1. Ga6AgPd2 (space group C2/m, monoclinic): ML-DFT-r2SCAN interband ε2 (0.75 eV) 58
2. Nb2Ir2Zn2GeAl (space group P-4m2, tetragonal): ML-DFT-r2SCAN interband ε2 (0.75 eV) 12